ML estimates for real and hypothetical materials (not simulated directly):

When cubic TaN(100)/Ni3S2(10-11) is calculated with ML-r2SCAN+rVV10 (remark: this method failed a lab check), the ideal work of separation is 1.90 J/m². When Al(111)/CuSe2(101) is calculated with ML-r2SCAN+rVV10 (remark: this method failed a lab check), the ideal work of separation is 1.65 J/m². When Mo2C(010)/HfSe2(0001) is calculated with ML-r2SCAN+rVV10 (remark: this method failed a lab check), the ideal work of separation is 1.30 J/m². When Pm-3m LaMg(100) on P-3m1 SrMg2Sb2(10-11), fit 2 is calculated with ML-r2SCAN+rVV10 (remark: this method failed a lab check), the ideal work of separation is 1.06 J/m². We ran ML-r2SCAN+rVV10 on MgSe2(100)/AgCd2GaS4(100) (remark: this method failed a lab check) and found that its ideal work of separation is 0.56 J/m². We ran ML-r2SCAN+rVV10 on YB12(111)/Ho2O2Se(0001) (remark: this method failed a lab check) and found that its ideal work of separation is 1.70 J/m². We ran ML-r2SCAN+rVV10 on KBr(100)/PbS(100) (remark: this method failed a lab check) and found that its ideal work of separation is 0.34 J/m². We ran ML-r2SCAN+rVV10 on ZrTe(10-10)/LiPd(0001) (remark: this method failed a lab check) and found that its ideal work of separation is 1.50 J/m². When TiSi(210)/SrZnO2(001) is calculated with ML-r2SCAN+rVV10 (remark: this method failed a lab check), the ideal work of separation is 1.75 J/m². When body-centered cubic W(100)/AgInSe2(101) is calculated with ML-r2SCAN+rVV10 (remark: this method failed a lab check), the ideal work of separation is 2.87 J/m². We ran ML-r2SCAN+rVV10 on Ca3AsN(100)/HoNiSb(110) (remark: this method failed a lab check) and found that its ideal work of separation is 1.38 J/m². We ran ML-r2SCAN+rVV10 on R-3m PtCoO2(11-20) on R-3m Ca2AsI(10-14) (remark: this method failed a lab check) and found that its ideal work of separation is 1.59 J/m². When Im-3m Na(110) on P-1 HfZrO4(101) [baddeleyite (-101)] is calculated with ML-r2SCAN+rVV10 (remark: this method failed a lab check), the ideal work of separation is 0.82 J/m². We ran ML-r2SCAN+rVV10 on ThCu2P2(10-11)/BeS(110) (remark: this method failed a lab check) and found that its ideal work of separation is 0.49 J/m². When Al5C3N(0001)/CuInSe2(103) is calculated with ML-r2SCAN+rVV10 (remark: this method failed a lab check), the ideal work of separation is 0.61 J/m². We ran ML-r2SCAN+rVV10 on KF(100)/Cr2AlC(0001), fit 2 (remark: this method failed a lab check) and found that its ideal work of separation is 0.60 J/m².